Crystal; Space group; Method; Resistivity times mean free path along worst axis [×10⁻¹⁶ Ω m²]
PtPd11Ga2MnCa; P2_1/m, monoclinic; ML-r²SCAN; 23
Ca2Sr14Cs3P3; Pnnn, orthorhombic; ML-r²SCAN+rVV10; 181
Ga3PdY3Ge2; P-62m, hexagonal; ML-r²SCAN; 25
La6As2SbSe3; C2/m, monoclinic; ML-r²SCAN; 28
WSnAuSe3; Cmcm, orthorhombic; ML-r²SCAN; 103
Ba4ScAu; P4/mmm; ML-r²SCAN; 100
Al3MgP4O16; Pm, monoclinic; ML-r²SCAN+U; 331
FeMnCr2N; P4/mmm, tetragonal; ML-r²SCAN; 15
Mg5Zr4Mn2B; P63/mcm; ML-r²SCAN; 47
Cu3SiTe; P2/c, monoclinic; ML-r²SCAN; 56
Mg2Ni2La3Si4; Immm, orthorhombic; ML-r²SCAN; 48
Zn2Fe3Ru; P4/mmm, tetragonal; ML-r²SCAN; 26